Rough figures, taken from calculations and perturbed at random

crystal; space group; system; functional; remark; result
ferroelectric orthorhombic hafnium oxide; -; C-for-O substitution paired with a N-for-O substitution; approximate HSE06; -; (+1/0) thermodynamic transition level above the valence band edge 3.44 eV
HZO; Pc; Ta-for-Hf substitution paired with the O self-interstitial, ordered alloy structure; approximate HSE06; -; (+1/−1) thermodynamic transition level above the valence band edge 2.15 eV
4H-silicon carbide; P6_3mc; Cl-for-C substitution paired with interstitial O; approximate HSE06; -; binding energy Eb for Cl_C^+3 + O_i^0 -> (Cl_C–O_i)^+3 (positive if bound) 0.06 eV
wurtzite GaN; P63mc; Al on Ga's site next to interstitial F; approximate HSE06; "Al_Ga–F_i can rearrange into a lower defect; F_i can rearrange into a lower defect"; binding energy Eb for Al_Ga^0 + F_i^-1 -> (Al_Ga–F_i)^-1 (positive if bound) 0.09 eV
alpha-Al2O3; R-3c; F on O's site next to a vacancy of Al; approximate HSE06; "F_O–v_Al(+3) can rearrange into a lower defect; the host may rearrange around F_O–v_Al(+3); the host may rearrange around F_O–v_Al(+2)"; (+3/+2) thermodynamic transition level above the valence band edge 0.05 eV